Surrogate-model predictions for materials that may not exist

compound & symmetry & theory & electron effective mass [m0] \\
\hline
FeNaO$_4$Sn & #26 & ML-r2SCAN+U & 2.51 \\
C$_3$F$_4$O$_2$S$_2$ & #14 & ML-r2SCAN+rVV10 & 4.9 \\